ML estimates for materials that may not exist:

Formula  Symmetry  Case  Method  Surface energy [J/m2]
AgIn₇Se₂₀  Cm  (001) surface  ML-r2SCAN+rVV10  0.18